LaNbO4 (C2/c), V_O | ML-DD-RSH-CAM (remark: further charges may be stable) | (0/1−) level relative to the valence band maximum 5.6 eV
Sr4Sn2Ge6Se9S3 (P-1) | ML-r²SCAN+rVV10 (remark: without LO-TO splitting) | highest optical phonon frequency at Γ 325 1/cm